# Output of a DFT surrogate

amorphous Al68Sc32 oxynitride with 16% N by ML-r2SCAN+rVV10 (remark: a learned potential made the glass) -> formation energy -3.1 eV per atom
glassy Al-Hf-Si-O-N (cation ratio Al:Hf:Si = 60:27:13, N/(N+O) = 0.5) by ML-r2SCAN+rVV10 (remark: a learned potential made the glass) -> formation energy -2.3 eV per atom
amorphous B53Si47 oxide by ML-r2SCAN+rVV10 (remark: a learned potential made the glass) -> formation energy -2.7 eV per atom
amorphous Al48Mg26Hf26 oxide by ML-r2SCAN+rVV10 (remark: a learned potential made the glass) -> formation energy -3.3 eV per atom
glassy AlHfLuO$_x$ (Al:Hf:Lu = 71:20:9) by ML-r2SCAN+rVV10 (remark: a learned potential made the glass) -> formation energy -3.4 eV per atom
melt-quenched amorphous Ta–Mo–Si (45 at.% Ta, 43 at.% Mo and 12 at.% Si) by ML-r2SCAN meta-GGA (remark: a learned potential made the glass) -> formation energy 0.0 eV per atom
glassy TaTiNbO$_x$ (Ta:Ti:Nb = 67:26:7) by ML-r2SCAN+rVV10 (remark: a learned potential made the glass) -> formation energy -3.1 eV per atom
glassy Ge–As–Te (18 at.% Ge, 12 at.% As and 70 at.% Te) by ML-r2SCAN+rVV10 (remark: a learned potential made the glass) -> formation energy 0.1 eV per atom
glassy Co–H (59 at.% Co and 41 at.% H, 2.046 g/cc) by ML-r2SCAN+rVV10 (remark: a learned potential made the glass) -> formation energy 0.2 eV per atom
glassy SiKNaPO$_x$ (Si:K:Na:P = 59:29:6:6) by ML-r2SCAN+rVV10 (remark: a learned potential made the glass) -> formation energy -2.8 eV per atom
glassy Zn–Co–N (78 at.% Zn, 9 at.% Co and 13 at.% N) by ML-r2SCAN meta-GGA (remark: a learned potential made the glass) -> formation energy 0.1 eV per atom
glassy Sb–Te–Se (28 at.% Sb, 53 at.% Te and 19 at.% Se) by ML-r2SCAN+rVV10 (remark: a learned potential made the glass) -> formation energy 0.0 eV per atom
glassy Si$_{0.831}$N$_{0.169}$:H (11 at.% H, 2.413 g/cc) by ML-r2SCAN+rVV10 (remark: a learned potential made the glass) -> formation energy 0.0 eV per atom
glassy Ni–Si (12 at.% Ni and 88 at.% Si, 2.382 g/cc) by ML-r2SCAN+rVV10 (remark: a learned potential made the glass) -> formation energy 0.2 eV per atom
glassy Ga–As–Te–Se (10 at.% Ga, 52 at.% As, 26 at.% Te and 12 at.% Se) by ML-r2SCAN+rVV10 (remark: a learned potential made the glass) -> formation energy 0.0 eV per atom
amorphous In65Ti35 oxide by ML-r2SCAN+rVV10 (remark: a learned potential made the glass) -> formation energy -2.4 eV per atom